At the ML-HSE06 with spin–orbit coupling level, the ZnO–InAlN (12.5% In) heterointerface, coherently strained to (0001)-oriented GaN (remark: this method failed a lab check) shows a conduction band offset ΔEc (positive if lower in ZnO) of 1.04 eV. According to ML-HSE06 with spin–orbit coupling, GaAs0.125Sb0.875/In0.375Al0.625As on GaAs(001) (remark: this method failed a lab check) has a conduction band offset ΔEc (positive if lower in GaAs0.125Sb0.875) of 0.04 eV. According to ML-HSE06 with spin–orbit coupling, the InAsP (93.75% P)–InGaAs (50% In) heterointerface, coherently strained to (001)-oriented InAs (remark: this method failed a lab check) has a conduction band offset ΔEc (positive if lower in InAs0.0625P0.9375) of -0.34 eV. At the ML-HSE06 with spin–orbit coupling level, Si0.0625Ge0.9375/Si0.125Ge0.875 on GaAs(001) (remark: this method failed a lab check) shows a conduction band offset ΔEc (positive if lower in Si0.0625Ge0.9375) of 0.02 eV. At the ML-HSE06 with spin–orbit coupling level, the Al0.1875Ga0.8125P0.5625Sb0.4375–Al0.5Ga0.5As0.1875P0.8125 heterointerface, coherently strained to (001)-oriented In0.9375Al0.0625P (remark: this method failed a lab check) shows a conduction band offset ΔEc (positive if lower in Al0.1875Ga0.8125P0.5625Sb0.4375) of -0.31 eV. According to ML-HSE06 with spin–orbit coupling, the In0.25Al0.3125Ga0.4375N–Mg0.0625Cd0.1875Zn0.75O heterointerface, coherently strained to (0001)-oriented GaN (remark: this method failed a lab check) has a conduction band offset ΔEc (positive if lower in In0.25Al0.3125Ga0.4375N) of -0.43 eV. At the ML-HSE06 with spin–orbit coupling level, the AlAsSb (62.5% Sb)–SiGe (90.625% Ge) heterointerface, coherently strained to (001)-oriented In0.375Ga0.625P (remark: this method failed a lab check) shows a conduction band offset ΔEc (positive if lower in AlAs0.375Sb0.625) of 0.26 eV. According to ML-HSE06 with spin–orbit coupling, the GaAsP (6.25% P)–GaAsSb (12.5% Sb) heterointerface, coherently strained to (001)-oriented GaAs (remark: this method failed a lab check) has a conduction band offset ΔEc (positive if lower in GaAs0.9375P0.0625) of -0.07 eV.